Compound & Space group & Theory & Shear modulus μ [GPa] \\
\hline
Sr$_{2}$PdAu$_{6}$ & P$\bar{3}$m1, No. 164 & ML-r2SCAN meta-GGA & 19.1 \\
SrZr$_{2}$Al$_{2}$ & P4/mbm, No. 127 & ML-r2SCAN meta-GGA & 45.8 \\
ScHfNi4Ga2 & P-6m2 & ML-r2SCAN meta-GGA & 61 \\
Li$_{6}$AcSb$_{3}$ & P1, No. 1 & ML-r2SCAN+rVV10 & 26.4 \\